Estimates for ideal, clean interfaces

cubic Rb<sub>3</sub>AuO (110)/orthorhombic BaSiN<sub>2</sub> (010) interface by estimated r²SCAN+rVV10 → work of separation W<sub>sep</sub> 1.03 J/m²
rock-salt NiO (100)/InSe (0001) (P6<sub>3</sub>/mmc) interface by estimated r²SCAN+rVV10 → work of separation W<sub>sep</sub> 0.55 J/m²
hexagonal Pt<sub>2</sub>B (10-10)/TaN (11-20) (P-6m2) interface by estimated r²SCAN+rVV10 → work of separation W<sub>sep</sub> 4.35 J/m²
WC-type MoP (10-10)/tetragonal Co<sub>2</sub>B (101) interface by estimated r²SCAN+rVV10 → work of separation W<sub>sep</sub> 3.75 J/m²
cubic HfB<sub>12</sub> (111)/trigonal Ni<sub>2</sub>In<sub>3</sub> (10-10) interface by estimated r²SCAN+rVV10 → work of separation W<sub>sep</sub> 3.28 J/m²
P3221 SiO2(10-11) on Pm-3m Ca3SnO(110) by estimated r²SCAN+rVV10 → work of separation W<sub>sep</sub> 2.79 J/m²
tetragonal TiAl (001)/tetragonal AgGaSe<sub>2</sub> (110) interface by estimated r²SCAN+rVV10 (remark: this method failed a lab check: work of separation) → work of separation W<sub>sep</sub> 3.04 J/m²
monoclinic BiScO<sub>3</sub> (010)/orthorhombic BaMgF<sub>4</sub> (010) interface by estimated r²SCAN+rVV10 → work of separation W<sub>sep</sub> 0.81 J/m²
Pnma Cr3C2(001) on Pnma SrNbO3(100) by estimated r²SCAN+rVV10 → work of separation W<sub>sep</sub> 2.93 J/m²
Pm-3n V3Sb(100)/Fm-3m Rb2PtCl6(100) by estimated r²SCAN+rVV10 (remark: this method failed a lab check: work of separation) → work of separation W<sub>sep</sub> 1.39 J/m²
Pnnm CuSe2(001) on P63/mmc Re(0001) by estimated r²SCAN+rVV10 → work of separation W<sub>sep</sub> 3.17 J/m²
bcc Na (110)/cubic TbNiSb (110) interface by estimated r²SCAN+rVV10 (remark: this method failed a lab check: work of separation) → work of separation W<sub>sep</sub> 1.07 J/m²
orthorhombic Cu<sub>3</sub>Sn (100)/trigonal SiO<sub>2</sub> (10-10) interface by estimated r²SCAN+rVV10 (remark: this method failed a lab check: work of separation) → work of separation W<sub>sep</sub> 1.74 J/m²
orthorhombic Y<sub>3</sub>Ge<sub>4</sub> (001)/hexagonal AlB<sub>2</sub> (0001) interface by estimated r²SCAN+rVV10 → work of separation W<sub>sep</sub> 2.34 J/m²
trigonal CaI<sub>2</sub> (0001)/rhombohedral RbSmSe<sub>2</sub> (0001) interface by estimated r²SCAN+rVV10 → work of separation W<sub>sep</sub> 0.18 J/m²
hexagonal Hf (0001)/trigonal HfS<sub>2</sub> (0001) interface by estimated r²SCAN+rVV10 (remark: this method failed a lab check: work of separation) → work of separation W<sub>sep</sub> 1.94 J/m²